Estimated by a model fitted to DFT

Within ML-estimated r²SCAN, B migration by the interstitial mechanism in SiO2 in P3221 (α-quartz, charge +1) is found to have a migration barrier of 1.67 eV.

Within ML-HSE, Mn_{i} diffusion in Ge (germanium) in Fd-3m (diamond-cubic, +2 charge state) is found to have a migration barrier of 0.51 eV.

Within estimated r²SCAN, diffusion of the Ta_{Ga}-V_{Ga} complex in GaAs (gallium arsenide) in F-43m (zinc-blende, -1 charge state) is found to have a migration barrier of 1.98 eV.

Within estimated r²SCAN, Mn_{i} diffusion in HfO2 (hafnium oxide) in P21/c (monoclinic, neutral) is found to have a migration barrier of 2.41 eV.

Li migration by the vacancy mechanism in Ru in P63/mmc (hcp, on Ru's site, paired with a vacancy of Ru) was studied in ML-predicted r²SCAN, where its migration barrier equals 1.89 eV.

Diffusion of the Nb_{C}-V_{C} complex in C (carbon) in Fd-3m (diamond-cubic, -1 charge state) was studied in ML-estimated r²SCAN, where its migration barrier equals 8.29 eV.

Within ML-estimated HSE, diffusion of the N_{O}-V_{O} complex in SrTiO3 (strontium titanate) in I4/mcm (tetragonal, -1 charge state) is found to have a migration barrier of 2.42 eV.

Diffusion of the S_{O}-V_{O} complex in Sc2O3 (scandium oxide) in Ia-3 (bixbyite, neutral) was studied in ML-r²SCAN, where its migration barrier equals 3 eV.

Within ML-predicted r²SCAN, Lu migration by the interstitial mechanism in WS2 in P63/mmc (bulk 2H, charge +1) is found to have a migration barrier of 1.65 eV.

Within estimated HSE, Zr_{i} diffusion in YOF (yttrium oxyfluoride) in R-3m (rhombohedral, +4 charge state) is found to have a migration barrier of 2.12 eV.

Ta_{i} diffusion in GaP (gallium phosphide) in F-43m (zinc-blende, +3 charge state) was studied in estimated HSE, where its migration barrier equals 1.92 eV.

Diffusion of the C_{O}-V_{O} complex in ZrSiO4 (zirconium silicate) in I41/amd (zircon-type, neutral) was studied in ML-estimated r²SCAN, where its migration barrier equals 2.22 eV.

Diffusion of the Se_{O}-V_{O} complex in Al2O3 (alumina) in R-3c (corundum, +2 charge state) was studied in ML-r²SCAN, where its migration barrier equals 2.71 eV.

Diffusion of the N_{As}-V_{As} complex in AlAs (aluminum arsenide) in F-43m (zinc-blende, -1 charge state) was studied in ML-r²SCAN, where its migration barrier equals 2.61 eV.

Hf_{i} diffusion in CdTe (cadmium telluride) in F-43m (zinc-blende, +4 charge state) was studied in ML-predicted r²SCAN, where its migration barrier equals 1.42 eV.

Be migration by the vacancy mechanism in CoSi2 in Fm-3m (fluorite-type, on Si's site, paired with a vacancy of Si) was studied in estimated r²SCAN, where its migration barrier equals 1.97 eV.

Within estimated r²SCAN, vanadium migration by the interstitial mechanism in SiC in F-43m (3C, charge +1) is found to have a migration barrier of 2.84 eV.

Within ML-estimated r²SCAN, I_{i} diffusion in ZnTe (zinc telluride) in F-43m (zinc-blende, -1 charge state) is found to have a migration barrier of 0.93 eV.

Hf_{i} diffusion in Y2O3 (yttrium oxide) in Ia-3 (bixbyite, +4 charge state) was studied in surrogate HSE, where its migration barrier equals 2.14 eV.

Within estimated r²SCAN, Cr_{i} diffusion in BeO (beryllium oxide) in P63mc (wurtzite, neutral) is found to have a migration barrier of 1.21 eV.

Within ML-HSE, Ge_{i} diffusion in In2O3 (indium oxide) in Ia-3 (bixbyite, +4 charge state) is found to have a migration barrier of 1.48 eV.

Within ML-predicted r²SCAN, diffusion of the C_{O}-V_{O} complex in GeO2 (germanium dioxide) in P3121 (α-quartz, neutral) is found to have a migration barrier of 2.89 eV.

Co_{i} diffusion in BN (boron nitride) in F-43m (zinc-blende, +1 charge state) was studied in estimated r²SCAN, where its migration barrier equals 1.33 eV.

Within ML-predicted r²SCAN, Na_{i} diffusion in ZrO2 (zirconia) in P42/nmc (tetragonal, +1 charge state) is found to have a migration barrier of 1.51 eV.

Au migration by the interstitial mechanism in LiTaO3 in R3c (rhombohedral, charge +1) was studied in surrogate r²SCAN, where its migration barrier equals 1.59 eV.

Ge_{i} diffusion in YF3 (yttrium fluoride) in Pnma (orthorhombic, neutral) was studied in surrogate r²SCAN, where its migration barrier equals 0.75 eV.

Within estimated r²SCAN, C_{i} diffusion in MgO (magnesium oxide) in Fm-3m (rock-salt, -2 charge state) is found to have a migration barrier of 2.24 eV.

Be_{i} diffusion in CaF2 (calcium fluoride) in Fm-3m (fluorite-type, neutral) was studied in ML-estimated r²SCAN, where its migration barrier equals 0.89 eV.

Zr migration by the vacancy mechanism in BAs in F-43m (zinc-blende, on B's site, paired with a vacancy of B, charge 0) was studied in ML-predicted HSE, where its migration barrier equals 4.22 eV.

Within surrogate r²SCAN, Pt_{i} diffusion in AlN (aluminum nitride) in P63mc (wurtzite, +2 charge state) is found to have a migration barrier of 1.67 eV.

Within ML-predicted r²SCAN, Te_{i} diffusion in Y3Al5O12 (YAG) in Ia-3d (garnet, neutral) is found to have a migration barrier of 0.69 eV.

Within estimated r²SCAN, Sn_{i} diffusion in LaAlO3 (lanthanum aluminate) in R-3c (rhombohedral, neutral) is found to have a migration barrier of 0.97 eV.